Values estimated by a neural network for real and hypothetical materials (not first-principles results).

## β-Al0.5In0.5GaO3/β-Al0.5In0.25Ga1.25O3 heterostructure on a (010) β-Al0.25Ga1.75O3 substrate
an ML model of a dielectric-dependent hybrid with spin–orbit coupling results
remark: this method failed a lab check
electron barrier from the first layer into the second: 0.36 eV

## NaMnP2O7 (C2)
ML-HSE results
electronic permittivity: 3.03

## (001) tetragonal Ga1 Po2 Rb1 surface (I4/mcm)
ML-r2SCAN+rVV10 results
ionization potential: 3.53 eV

## MgGa2SiN4 (I-42m), S on Si's site
ML-HSE results
remark: further charges may be stable
transition level above valence band (+1/0): 2.96 eV